P63/m PrBr3(10-10) on Fm-3m Li2O(111); ML-r2SCAN+rVV10 with HSE06 band edges (remark: 4f levels left out); valence band offset E_v(PrBr₃) − E_v(Li₂O): -2.5 eV
F4̄3m CdS(110)/Fddd InOF(101) interface; ML-r2SCAN+rVV10 with HSE06 band edges; valence band offset E_v(CdS) − E_v(InOF): 1.7 eV
Pm3̄m ScF₃(110)/I4̄2m Cu₂WS₄(001) interface; ML-r2SCAN+rVV10 with HSE06 band edges; valence band offset E_v(ScF₃) − E_v(Cu₂WS₄): -5.5 eV
R3̄c Al₂O₃(0001)/Cmc2₁ Sr₂Nb₂O₇(010) interface; ML-r2SCAN+rVV10 with HSE06 band edges; valence band offset E_v(Al₂O₃) − E_v(Sr₂Nb₂O₇): 0.6 eV
P3̄m1 Er₂O₂Se(011̄1)/Cmcm KCuO₂(010) interface; ML-r2SCAN+rVV10 with HSE06 band edges (remark: 4f levels left out); valence band offset E_v(Er₂O₂Se) − E_v(KCuO₂): 0.0 eV
Fm3̄m CaS(100)/R3̄m Ba₃P₂O₈(0001) interface; ML-r2SCAN+rVV10 with HSE06 band edges; valence band offset E_v(CaS) − E_v(Ba₃P₂O₈): 1.8 eV
P6₃mc BeO(112̄0)/P4/nmm LaOBr(001) interface; ML-r2SCAN+rVV10 with HSE06 band edges; valence band offset E_v(BeO) − E_v(LaOBr): -0.6 eV
R-3c Ga2O3(01-12) on I41/amd BaCu2O2(001); ML-r2SCAN+rVV10 with HSE06 band edges; valence band offset E_v(Ga₂O₃) − E_v(BaCu₂O₂): -1.8 eV
R-3m RbLuO2(0001) on P4/ncc Sr3SiO5(101); ML-r2SCAN+rVV10 with HSE06 band edges; valence band offset E_v(RbLuO₂) − E_v(Sr₃SiO₅): 2.1 eV
Fm3̄m Na₂O(110)/P6₃/m PrBr₃(101̄0) interface; ML-r2SCAN+rVV10 with HSE06 band edges (remark: 4f levels left out); valence band offset E_v(Na₂O) − E_v(PrBr₃): 2.0 eV
Fd3̄m La₂Zr₂O₇(110)/Ia3̄ Tm₂O₃(110) interface; ML-r2SCAN+rVV10 with HSE06 band edges (remark: 4f levels left out); valence band offset E_v(La₂Zr₂O₇) − E_v(Tm₂O₃): -0.2 eV
P3̄m1 MgCl₂(0001)/R3̄m Sb₂Te₃(0001) interface, fit 2; ML-r2SCAN+rVV10 with HSE06 band edges; valence band offset E_v(MgCl₂) − E_v(Sb₂Te₃): -4.3 eV
Pnma LaBO3(011) on Fm-3m CaS(100); ML-r2SCAN+rVV10 with HSE06 band edges; valence band offset E_v(LaBO₃) − E_v(CaS): -1.9 eV
F-43m ZnTe(100) on R-3m CuInO2(11-20); ML-r2SCAN+rVV10 with HSE06 band edges; valence band offset E_v(ZnTe) − E_v(CuInO₂): 0.8 eV
R-3m KLaO2(0001) on I4/mmm Cs2HgO2(110), fit 3; ML-r2SCAN+rVV10 with HSE06 band edges; valence band offset E_v(KLaO₂) − E_v(Cs₂HgO₂): 1.3 eV
P213 RuSi(100) on Pca21 ZrO2(110); ML-r2SCAN+rVV10 with HSE06 band edges; valence band offset E_v(RuSi) − E_v(ZrO₂): 3.3 eV
R3̄m Bi₂Se₃(0001)/F4̄3m DyNiSb(100) interface; ML-r2SCAN+rVV10 with HSE06 band edges (remark: 4f levels left out); valence band offset E_v(Bi₂Se₃) − E_v(DyNiSb): -0.9 eV
Fm3̄m BaF₂(110)/R3̄m LaSb₅O₁₂(101̄4) interface; ML-r2SCAN+rVV10 with HSE06 band edges; valence band offset E_v(BaF₂) − E_v(LaSb₅O₁₂): -2.0 eV
Fm-3m CdF2(111) on P-3m1 HfSe2(0001); ML-r2SCAN+rVV10 with HSE06 band edges; valence band offset E_v(CdF₂) − E_v(HfSe₂): -3.4 eV
P63mc CdS(11-20) on P4/nmm BaHfN2(001); ML-r2SCAN+rVV10 with HSE06 band edges; valence band offset E_v(CdS) − E_v(BaHfN₂): -1.3 eV
Pmc2₁ AlGaN₂(010) [wurtzite (10-10)]/I4̄2d CuInSe₂(103) interface; ML-r2SCAN+rVV10 with HSE06 band edges; valence band offset E_v(AlGaN₂) − E_v(CuInSe₂): -1.6 eV
P21/m TiS3(001) on Pnma Bi2S3(100); ML-r2SCAN+rVV10 with HSE06 band edges; valence band offset E_v(TiS₃) − E_v(Bi₂S₃): 0.1 eV
P4₂/mnm MgTa₂O₆(101)/Ima2 Ca₂Al₂O₅(010) interface; ML-r2SCAN+rVV10 with HSE06 band edges; valence band offset E_v(MgTa₂O₆) − E_v(Ca₂Al₂O₅): -0.5 eV
F4̄3m AgI(110)/C2/c SrSiO₃(101̄) interface; ML-r2SCAN+rVV10 with HSE06 band edges; valence band offset E_v(AgI) − E_v(SrSiO₃): 2.4 eV
I4₁/a CaMoO₄(001)/P4₂/m PdS(001) interface; ML-r2SCAN+rVV10 with HSE06 band edges; valence band offset E_v(CaMoO₄) − E_v(PdS): -2.9 eV
Pbca ZnSb(010) on F-43m GaP(110); ML-r2SCAN+rVV10 with HSE06 band edges; valence band offset E_v(ZnSb) − E_v(GaP): 0.7 eV
Fd3̄m Mg₂GeO₄(110)/Immm Na₂PtO₂(001) interface; ML-r2SCAN+rVV10 with HSE06 band edges; valence band offset E_v(Mg₂GeO₄) − E_v(Na₂PtO₂): -3.0 eV
Fm3̄m RbF(100)/C2/m Ga₂O₃(100) interface; ML-r2SCAN+rVV10 with HSE06 band edges; valence band offset E_v(RbF) − E_v(Ga₂O₃): -1.5 eV
Pm3̄m BaZrO₃(100)/P4̄m2 CdZnTe₂(100) [zincblende (110)] interface; ML-r2SCAN+rVV10 with HSE06 band edges; valence band offset E_v(BaZrO₃) − E_v(CdZnTe₂): -2.2 eV
P4/nmm LaOCl(001) on P-4m2 InGaAs2(001) [zincblende (100)]; ML-r2SCAN+rVV10 with HSE06 band edges; valence band offset E_v(LaOCl) − E_v(InGaAs₂): -3.4 eV
Fm-3m NdN(100) on Pnma CaTiO3(100); ML-r2SCAN+rVV10 with HSE06 band edges (remark: 4f levels left out); valence band offset E_v(NdN) − E_v(CaTiO₃): 3.2 eV
P-3m1 MgI2(0001) on Cmce BaSiN2(010); ML-r2SCAN+rVV10 with HSE06 band edges; valence band offset E_v(MgI₂) − E_v(BaSiN₂): -3.6 eV